Machine-learning estimates, not calculations

Q: What does surrogate r2SCAN+rVV10 give for Fd-3m LaMg2(100) on P63/mmc Dy(0001)?
A: The work of separation is 2.01 J/m².

Q: What does surrogate r2SCAN+rVV10 give for cubic LaS (100)/rhombohedral KTbS2 (0001) (remark: this method failed a lab check: work of separation)?
A: The work of separation is 0.24 J/m².

Task: estimate the surrogate r2SCAN+rVV10 result for tetragonal Ni2B (110)/A15 W (111).
Answer: work of separation 6.15 J/m²

Q: What does surrogate r2SCAN+rVV10 give for Ga (010) on a CaCO3 (10−14) substrate (remark: this method failed a lab check: a work of adhesion's change between two substrates)?
A: The work of separation is 0.48 J/m².

Task: estimate the surrogate r2SCAN+rVV10 result for P63/mmc Zr2InN(0001) on I4/mcm Zr2Ni(101).
Answer: work of separation 3.23 J/m²

Q: What does surrogate r2SCAN+rVV10 give for MAX-phase Ti2GaN (0001)/rhombohedral B6P (0001) (remark: this method failed a lab check: work of separation)?
A: The work of separation is 5.79 J/m².

Task: estimate the surrogate r2SCAN+rVV10 result for hexagonal ZrNi3 (0001)/rhombohedral LaAlO3 (0001) (remark: this method failed a lab check: work of separation).
Answer: work of separation 1.65 J/m²

Task: estimate the surrogate r2SCAN+rVV10 result for zircon-type CaCrO4 (100)/zircon-type ThSiO4 (100).
Answer: work of separation 1.5 J/m²

Q: What does surrogate r2SCAN+rVV10 give for cubic V3Sn (100)/hexagonal InGaO3 (10-12) (remark: this method failed a lab check: work of separation)?
A: The work of separation is 2.87 J/m².

Task: estimate the surrogate r2SCAN+rVV10 result for ilmenite-type CaSnO3 (01-12)/cubic SrTiO3 (110).
Answer: work of separation 1.37 J/m²

Q: What does surrogate r2SCAN+rVV10 give for CrB-type TaB (010)/tetragonal LaCuOS (001) (remark: this method failed a lab check: work of separation)?
A: The work of separation is 3.33 J/m².

Q: What does surrogate r2SCAN+rVV10 give for hexagonal Zr5Si3 (10-10)/orthorhombic perovskite NdGaO3 (001) (remark: this method failed a lab check: work of separation)?
A: The work of separation is 3.12 J/m².

Q: What does surrogate r2SCAN+rVV10 give for CsCl-type YAg (100)/chalcopyrite AgGaTe2 (110) (remark: this method failed a lab check: work of separation)?
A: The work of separation is 2.3 J/m².

Task: estimate the surrogate r2SCAN+rVV10 result for cubic TaIr3 (111)/hexagonal SrPd5 (0001).
Answer: work of separation 4.49 J/m²

Q: What does surrogate r2SCAN+rVV10 give for γ-Ni (100)/cubic Ta3Al2C (110)?
A: The work of separation is 4.67 J/m².

Task: estimate the surrogate r2SCAN+rVV10 result for trigonal Hf2N2S (0001)/tetragonal LuVO4 (100).
Answer: work of separation 1.02 J/m²

Q: What does surrogate r2SCAN+rVV10 give for W5Si3-type V5Si3 (101)/hexagonal Zn (0001)?
A: The work of separation is 2.8 J/m².

Task: estimate the surrogate r2SCAN+rVV10 result for cubic LaNi2 (100)/tetragonal AgYTe2 (001) (remark: this method failed a lab check: work of separation).
Answer: work of separation 1.54 J/m²

Q: What does surrogate r2SCAN+rVV10 give for hexagonal Sr (10-11)/trigonal SrMg2As2 (0001) (remark: this method failed a lab check: work of separation)?
A: The work of separation is 0.82 J/m².

Task: estimate the surrogate r2SCAN+rVV10 result for tetragonal Mo2N (001)/tetragonal MnF2 (100) (remark: this method failed a lab check: work of separation).
Answer: work of separation 1.24 J/m²

Task: estimate the surrogate r2SCAN+rVV10 result for P63/mmc AuSn(10-11) on I4/mmm NbGa3(101).
Answer: work of separation 2.06 J/m²

Task: estimate the surrogate r2SCAN+rVV10 result for cubic LaRh2 (100)/rhombohedral Sb2Te2Se (0001) (remark: this method failed a lab check: work of separation).
Answer: work of separation 1.57 J/m²

Task: estimate the surrogate r2SCAN+rVV10 result for delafossite PtCoO2 (01-12)/B1 NdS (100).
Answer: work of separation 2.34 J/m²

Q: What does surrogate r2SCAN+rVV10 give for tetragonal CoSn2 (101)/trigonal Li2ZrF6 (20-21) (remark: this method failed a lab check: work of separation)?
A: The work of separation is 0.18 J/m².